Predictions of a model fitted to DFT for known or invented materials

Rh in Cu at 500 K was studied in ML-r²SCAN, where its grain boundary segregation free energy equals -0.1 eV.